Surrogate-model predictions

formula, space group, system, method, result
monoclinic ZrO2, -, Ge_Zr-Cu_i pair, ML-HSE06, pair binding energy at total charge +3 0.51 eV
wurtzite ZnO, P63mc, Al substituting for Zn directly beside the Zr_Zn substitutional defect, surrogate HSE06, binding energy in the neutral charge state -0.87 eV
monoclinic HfO2, P21/c, substitutional Nb on the Hf sublattice beside Cu in place of one Hf atom, ML-HSE06, neutral complex dissociation energy 3.3 eV
zinc-blende GaP, F-43m, nearest-neighbor pair of interstitial sodium and a sodium atom at an interstitial site, ML-HSE06, binding energy in the neutral charge state -0.13 eV
β-Ga2O3, C2/m, Si occupying one Ga site with the Ni_i defect as its nearest neighbour, ML-predicted HSE06, pair binding energy (Si_Ga(+1) + Ni_i(+1) → Si_Ga–Ni_i(+2)) -0.49 eV
anatase TiO2, I41/amd, Sn on Ti's site next to Zr on Ti's site, estimated HSE06, binding energy (positive if they attract) (Sn_Ti(0) + Zr_Ti(0) → Sn_Ti–Zr_Ti(0)) -0.06 eV
θ-Al2O3, -, interstitial Na next to interstitial Ni, ML-HSE06, E_B (neutral) 0.5 eV
silicon, -, Co interstitial paired with the Mn interstitial at nearest-neighbour distance, ML-HSE06, charge-neutral pair binding energy 0.75 eV
alpha-Ge, -, substitutional As on the Ge sublattice paired with substitutional Te on the Ge sublattice, estimated HSE06, binding energy associated with As_Ge(+1) + Te_Ge(+2) → As_Ge–Te_Ge(+3) -0.86 eV
InGaZnO4, P2/m, "complex of a Mg_In substitution and a Si_In substitution, an ordered alloy", surrogate HSE06, binding energy (positive if they attract) (Mg_In(0) + Si_In(+1) → Mg_In–Si_In(+1)) 0.32 eV
HfZrO4, Pc, "nearest-neighbor pair of interstitial Li and a Hf vacancy, an ordered alloy", ML-estimated HSE06, fixed-charge binding energy (q = -3) 2.79 eV
"SiGe, ordered as zinc blende (the real alloy is random)", -, interstitial N as a nearest neighbour of the As-on-Si substitution, ML-HSE06, binding energy evaluated at the conduction band's bottom 0.54 eV
antiferrodistortive SrTiO3, -, B_Sr-Fe_Ti pair, estimated HSE06, binding energy (positive if they attract) (B_Sr(+1) + Fe_Ti(+1) → B_Sr–Fe_Ti(+2)) 0.17 eV
wurtzite AlN, -, La-on-Al substitution with the Zr-on-Al substitution as its nearest neighbour, estimated HSE06, binding energy of the complex formed via La_Al(0) + Zr_Al(0) → La_Al–Zr_Al(0) 0.29 eV
orthorhombic Si2N2O, -, As on Si's site next to P on O's site, surrogate HSE06, binding energy (positive if they attract) (between neutral defects) 3.92 eV
rutile GeO2, -, C on Ge's site next to Ta on Ge's site, ML-HSE06, binding energy (positive if they attract) (C_Ge(0) + Ta_Ge(+1) + 2 e⁻ → C_Ge–Ta_Ge(-1)) 0.63 eV